{"formula": "rhombohedral Y22Fe2Cu7Se3S2", "sg": "R-3", "xc": "ML-r2SCAN meta-GGA", "interband ε2 (1.25 eV)": 24.3}
{"formula": "triclinic La3Ga2WN7", "sg": "P1", "xc": "ML-r2SCAN shifted to the HSE06 gap", "refractive index at 589 nm": 2.69}
{"formula": "tetragonal Ba15Ca6La4Ge20Ir5", "sg": "P-4m2", "xc": "ML-r2SCAN meta-GGA", "estimated band gap with spin-orbit coupling [eV]": 0.00}
{"formula": "monoclinic Co4Pt4Se7O7", "sg": "P21", "case": "at a temperature of 300 K", "xc": "ML-r2SCAN+U", "frequency below which heat is carried (90%) [cm-1]": 95}